{"formula": "Rb2Ac2TeS3", "sg": "R3", "xc": "ML-r2SCAN+rVV10", "remark": "without LO-TO splitting", "top optical phonon [cm-1]": 233}